formula, space group, case, theory, remark, result
TiCaTeO₆, "P312, No. 149", "La(Ca) defect, at the allowed chemical potentials that minimize its formation energy", ML-r2SCAN with HSE06 band edges, further charges may be stable, energy of defect formation with the Fermi level at the gap centre -0.74 eV
Ga₇Ba₈, "P2₁3, No. 198", Alᵢ defect, "an ML model of the study of a defect (r2SCAN, against HSE06's band edges)", further charges may be stable, defect formation energy at mid-gap under the most favorable growth conditions 1.05 eV
Ag2Ti6O13, C2/m, "interstitial Ag, in the growth that favours it most", ML-r2SCAN with HSE06 band edges, further charges may be stable, energy of defect formation with the Fermi level at the gap centre 0.90 eV
LaFeOS2, P4/nmm, interstitial H, "an ML model of the study of a defect (r2SCAN+rVV10, against HSE06's band edges)", further charges may be stable, defect formation energy at mid-gap under the most favorable growth conditions 0.67 eV